Surrogate-model predictions

| Crystal | Space group | Case | Method | Result |
|---|---|---|---|---|
| silicon | - | nearest-neighbor pair of a N_i interstitial and fluorine in place of one silicon atom | surrogate HSE06 | binding energy in the neutral charge state 2.89 eV |
| monoclinic Ga2O3 | - | F on the O site beside C on the Ga site | ML-HSE06 | complex binding energy for total charge +2 0.42 eV |
| fluorite CaF2 | - | substitutional nickel on the calcium sublattice beside substitutional cadmium on the calcium sublattice | ML-estimated HSE06 | energy lowering upon pairing, Cd_Ca(0) + Ni_Ca(+1) → Cd_Ca–Ni_Ca(+1) 0.26 eV |
| monoclinic HfO2 | P21/c | nearest-neighbor pair of interstitial N and Ba replacing a Hf atom | ML-HSE06 | charge-conserving binding energy for Ba_Hf(-2) + N_i(+2) → Ba_Hf–N_i(0) 1.86 eV |
| sapphire (Al2O3) | - | substitutional Fe on the Al site as a nearest neighbour of one Hf atom in place of a host Al atom | ML-estimated HSE06 | neutral complex dissociation energy 3.53 eV |
| monoclinic ZrO2 | - | Ba_Zr-Ta_Zr complex | surrogate HSE06 | binding energy evaluated at the conduction band's bottom 0.17 eV |
| ZB GaAs | - | B on Ga's site next to interstitial Mn | estimated HSE06 | binding energy (positive if they attract) (between neutral defects) 0.21 eV |
| wurtzite ZnO | P63mc | substitutional As on the Zn sublattice beside Ag replacing a Zn atom | surrogate HSE06 | binding energy (positive if they attract) (between neutral defects) 2.12 eV |
| CuAu-I ordered InGaAs2 | P-4m2 | As on Ga's site next to Nb on Ga's site, an ordered alloy | surrogate HSE06 | binding energy with the Fermi level at the conduction band's bottom 0.32 eV |
| zinc-blende InP | - | 1NN complex of substitutional Al on the In site with the Cd-on-In substitution | ML-predicted HSE06 | binding energy (positive if they attract) (between neutral defects) 0.01 eV |
| molybdenite (MoS2) | P63/mmc | nearest-neighbor pair of a vacancy on the Mo site and an Y atom occupying a Mo site | surrogate HSE06 | Fermi-level-dependent binding energy at mid-gap 1.06 eV |
| Hf0.5Zr0.5O2 in hafnia's polar orthorhombic form, with Hf and Zr in alternate (001) planes | - | Y_Zr substitution next to a missing hafnium atom | ML-predicted HSE06 | defect-pair binding energy for Y_Zr(-1) + v_Hf(-4) → Y_Zr–v_Hf(-5) -0.4 eV |
| wurtzite GaN | - | 1NN complex of one F atom in place of a host N atom with the Be interstitial | surrogate HSE06 | binding energy (positive if they attract) (F_N(+2) + Be_i(+2) → F_N–Be_i(+4)) -1.8 eV |
| rhombohedral LaAlO3 | R-3c | 1NN complex of a vacancy on the O sublattice with one Ti atom in place of a host Al atom | ML-predicted HSE06 | stabilization energy of the pair in Ti_Al(+1) + v_O(+2) → Ti_Al–v_O(+3) -0.25 eV |
| zircon, ZrSiO4 | - | Sr on the Zr sublattice as a nearest neighbour of a single Al atom replacing Zr | ML-estimated HSE06 | pair binding energy at total charge +1 1.18 eV |
| 2H-WS2 | - | C on W's site next to Se on S's site | surrogate HSE06 | neutral-state association energy 0.14 eV |
| bixbyite Sc2O3 | - | Li on Sc's site next to interstitial N | surrogate HSE06 | binding energy associated with Li_Sc(-1) + N_i(+2) → Li_Sc–N_i(+1) 2.8 eV |
| tetragonal SrTiO3 | - | Si_Sr substitution beside a Li_Sr substitution | ML-estimated HSE06 | pair binding energy (Li_Sr(-1) + Si_Sr(0) → Li_Sr–Si_Sr(-1)) 0.1 eV |
| wurtzite AlN | P63mc | Fe on Al's site next to Zr on Al's site | ML-estimated HSE06 | binding energy (positive if they attract) (Fe_Al(-1) + Zr_Al(-1) → Fe_Al–Zr_Al(-2)) 0.38 eV |
| zinc-blende GaP | F-43m | one Cd atom in place of a host Ga atom next to the C interstitial | ML-predicted HSE06 | reaction energy gain for Cd_Ga(-1) + C_i(-1) → Cd_Ga–C_i(-2) -0.14 eV |
| SiGe, ordered as zinc blende (the real alloy is random) | - | indium on the silicon site paired with silicon replacing a germanium atom | ML-estimated HSE06 | binding energy (attraction positive) for In_Si(-1) + Si_Ge(0) → In_Si–Si_Ge(-1) 0.21 eV |
| rock-salt MgO | - | nearest-neighbor pair of Te on the O site and Sn substituting for Mg | estimated HSE06 | binding energy in the neutral charge state 0.6 eV |
| diamond | - | first-neighbour pair formed by the C_i defect and a single O atom replacing C | surrogate HSE06 | Fermi-level-dependent binding energy at the valence band's top 3.48 eV |
| 4H-SiC | - | F on the C site paired with Mg at a Si site | ML-HSE06 | binding energy (positive if they attract) (F_C(+1) + Mg_Si(-2) → F_C–Mg_Si(-1)) 2.83 eV |
| beta-Si3N4 | - | interstitial Cr beside a C_Si substitution | ML-predicted HSE06 | E_B (neutral) 2.53 eV |
| germanium | - | Zn_Ge substitutional defect and the N_Ge substitutional defect side by side | surrogate HSE06 | binding energy for E_F pinned at mid-gap 1.34 eV |
| anatase (TiO2) | - | B substituting for Ti next to Sc in place of one Ti atom | ML-HSE06 | binding energy for B_Ti(-1) + Sc_Ti(-1) → B_Ti–Sc_Ti(-2) 0.06 eV |
| α-quartz SiO2 | P3221 | nearest-neighbor pair of a Fe_i interstitial and a Zr atom occupying a Si site | surrogate HSE06 | binding energy associated with Zr_Si(0) + Fe_i(+1) → Zr_Si–Fe_i(+1) 0.26 eV |
| hexagonal La2O3 | - | Si at a site normally held by La with Ga occupying one La site as its nearest neighbour | ML-estimated HSE06 | binding energy with the Fermi level at the conduction band's bottom 0.44 eV |
| cubic Y2O3 | Ia-3 | Zn replacing an Y atom beside P substituting for Y | surrogate HSE06 | energy released by the reaction P_Y(0) + Zn_Y(-1) → P_Y–Zn_Y(-1) 0.72 eV |
| InGaZnO4 | P2/m | substitutional Mn on the Ga site with substitutional Re on the Zn site as its nearest neighbour, an ordered alloy | surrogate HSE06 | complex binding energy, Mn_Ga(0) + Re_Zn(+2) → Mn_Ga–Re_Zn(+2) 0.21 eV |
| hafnon (HfSiO4) | - | La_Hf-Nb_Hf complex | ML-estimated HSE06 | binding energy (positive if they attract) (between neutral defects) 3.64 eV |